The numbers that follow are not calculations or measurements: all are machine-learned estimates of what the specified method would give. Some random noise has been added.

For reference, the surrogate r2SCAN film-substrate work of separation (including relaxation, with the impurity remaining on the surface where it is more stable) for the Be(0001)/B-ended NbB2(0001) (aluminium diboride structure) junction incorporating Al at an areal density of 12.0 nm^-2 (remark: not checked against measurements) is 2.60 J/m2.
For the Pt(111)/delafossite-type PtCoO2(01-12) interface after the addition of H at 1/2 monolayer coverage (remark: this method has passed no lab check, and failed one on pairs that react), the relaxed work of separation at the surrogate r2SCAN+rVV10 level of theory is 1.6 J/m².
Next is lithium niobate-type LiNbO3(11-20) covered first with 13.5 C atoms per square nanometre and then with Pb(001) (remark: this method failed a lab check: a work of adhesion's change between two substrates), where surrogate r2SCAN+rVV10 puts the relaxed film-substrate work of separation at about 0.3 J/m².
Note that the surrogate r2SCAN+rVV10 relaxed separation work (lower of the values for leaving the impurity on the film or on the substrate) for the Pt(111)/Li2O(111) (antifluorite structure) junction incorporating Cl at 1/3 monolayer coverage (remark: this method failed a lab check: a work of adhesion's change between two substrates) is 0.79 J/m².
The short answer is that the surrogate r2SCAN+rVV10 interfacial work of separation for an overlayer of Pb(001) on MnP-type NiSi(011) with an amount of H equivalent to 1/2 ML at the buried interface (remark: this method has passed no lab check, and failed one on pairs that react) is 1.1 J/m².
Modelling Pt(111) on Ga-ended Ti2GaC(0001) (211 MAX structure) with F at 0.78 monolayer coverage trapped beneath the film (remark: not checked against measurements) with surrogate r2SCAN, one finds that the relaxed film-substrate work of separation is 1.9 J/m2.
For AgMg(110) on rhombohedral MoB2-type MoB2(10-14) with Cl impurities at 8.6e14 cm⁻² between them (remark: not checked against measurements), the relaxed work of separation (impurity left on the energetically preferred surface) expected from surrogate r2SCAN is 0.3 J/m².
When a film of Mo(110) on ZrC(110) (rock salt structure) with 0.89 ML of F at the interface (remark: not checked against measurements) is treated with surrogate r2SCAN, the relaxed film-substrate work of separation is 1.9 J/m2.
Using surrogate r2SCAN+rVV10, we find that the relaxed work of separation for C49-type TiSi2(111) covered first with S impurities at 2.9e14 cm⁻² and then with Ag(001) (remark: this method has passed no lab check, and failed one on pairs that react) is 1.3 J/m².
In the case of CuPd(110) deposited over Mn at a coverage of 0.80 ML on delafossite-type PtCoO2(11-20) (remark: this method has passed no lab check, and failed one on pairs that react), the impurity-modified work of separation from surrogate r2SCAN+rVV10 is 4.6 J/m2.
In the case of HfC(001) (rock salt structure) coated with TiN(001), with 9.3e14 Cl atoms per square centimetre at the boundary (remark: this method has passed no lab check, and failed one on pairs that react), the work of separation (relaxed separated slabs minus the joined interface, per unit area, with the impurity on its preferred side) from surrogate r2SCAN+rVV10 is 1.2 J/m².
Q: What is the surrogate r2SCAN+rVV10 interfacial work of separation (both surfaces relaxed, impurity retained by the one that binds it more strongly) for Re(0001) on CrB-type VB(111) with H at a coverage of 2/3 ML where the two meet (remark: this method has passed no lab check, and failed one on pairs that react)? A: 3.8 J/m².
Surrogate r2SCAN puts the relaxed work of separation (cost per unit area of detaching the film, with the impurity on the more favourable face) for Sb(0001) on W2B(101) (CuAl2 structure) with O at 1/2 monolayer coverage where the two meet (remark: not checked against measurements) at 1.0 J/m2.
As for a layer of Sn(100) on a substrate of MoO2(-101) (tugarinovite structure) with a sheet density of 1.0e15 Mn atoms per cm² sandwiched between them (remark: not checked against measurements), the interfacial work of separation (both surfaces relaxed, impurity retained by the one that binds it more strongly) with surrogate r2SCAN comes out at 1.0 J/m².
Method: surrogate r2SCAN+rVV10; property: work of separation after relaxation; structure: Ag(001) on quartz-type SiO2(0001) with 7.8e14 atoms/cm² of C trapped beneath the film (remark: this method failed a lab check: a work of adhesion's change between two substrates); value: about 0.3 J/m².
Next is the interface between Sn(100) and rock salt-type KCl(001) containing an amount of Cr equivalent to 0.42 ML (remark: not checked against measurements), where surrogate r2SCAN puts the relaxed interfacial work of separation at 0.20 J/m².
Surrogate r2SCAN predicts the interfacial work of separation (both surfaces relaxed, impurity retained by the one that binds it more strongly) for Nb(110)/Si-ended La2SiO5(010) (X1 oxyorthosilicate structure) with 9.7 S atoms per square nanometre between film and substrate (remark: not checked against measurements) to be 0.27 J/m2.
